Machine-learning estimates, not calculations

ML-r2SCAN+rVV10 run on SmRh(100)/Ag(111) interface finished: work of separation = 2.75 J/m2
ML-r2SCAN+rVV10 run on RuAl(110)–Si-terminated Mo5Si3(110) interface (remark: this method has passed no lab check, and failed one on pairs that react) finished: work of separation = 3.96 J/m2
ML-r2SCAN+rVV10 run on P42/mnm TaO2(100) on I4/mmm Sr4P2O(101) (remark: this method failed a lab check: work of separation) finished: work of separation = 0.98 J/m2
ML-r2SCAN+rVV10 run on hexagonal C(0001)/HfSiO4(101) interface (remark: this method failed a lab check: work of separation) finished: work of separation = 0.39 J/m2